Estimates, from a fitted model

Columns: ML-estimated thermal conductivity [W/(m K)]; ML-estimated energy of formation [eV atom⁻¹]
Ge0.92Si0.08Se2: 1.72 -0.36
KYCr2S8: 1.69 -1.07
Tl9Mg4Ge2Sb3Se17: 0.342 -0.59
Mn0.97Pt0.02Mg0.005Si0.96Se0.04O3: 2.75 -2.68
Pt6CrK: 14.9 -0.21
HoGeTe3: 1.11 -0.83
Gd12Rh5Bi: 3.42 -0.65
Zr0.9Ti0.1CoSb: 11.9 -0.77
Ho2Si3O9: 3.44 -3.50
IrZrB: 15.3 -0.90
Ti3Ho2SrO10: 1.51 -3.57
BiMnSCl2: 0.89 -0.98
orthorhombic YErSe3 (space group Cmcm): 1.31 -2.11
Ba0.999Ce0.001F2.001: 6.7 -4.20
FeGd3O6: 3.56 -3.30
Cr2.74Sn0.05Cu0.05O4: 9.6 -2.32